According to ML-r2SCAN+rVV10, single-layer PbI2/Ru(10-11) has an unrelaxed work of adhesion of 1.14 J/m^2.